Approximate values from a learned model for known or invented materials

Task: estimate the ML-r2SCAN with HSE06's shift result for glassy Bi18In4P11Se67 (at.%) (remark: a learned potential made the glass; this method failed a lab check).
Answer: predicted optical band gap (Tauc) 1.46 eV

Q: What does an ML model of a dielectric-dependent hybrid with spin–orbit coupling give for the LaScO3–Sr0.5Pb0.5Hf0.25Ti0.75O3 heterointerface on a (001) PbHfO3 substrate (remark: this method failed a lab check)?
A: The electron barrier from the first layer into the second layer is -2.57 eV.